{"compound": "As(0001)–1L-GeS interface", "method": "ML-r²SCAN+rVV10 with HSE06 band edges", "remark": "this method failed a lab check", "electron barrier [eV]": 1.28}
{"compound": "PdBi₂–1L-BiOBr interface", "method": "ML-r²SCAN+rVV10 with HSE06 band edges", "remark": "this method failed a lab check", "electron barrier [eV]": -0.44}
{"compound": "Pt₃Sn(111)–1L-GeSe interface", "method": "ML-r²SCAN+rVV10 with HSE06 band edges", "remark": "this method failed a lab check", "electron barrier [eV]": 1.09}
{"compound": "monolayer BiOCl on Cu(100)", "method": "ML-r²SCAN+rVV10 with HSE06 band edges", "remark": "this method failed a lab check", "electron barrier [eV]": -0.37}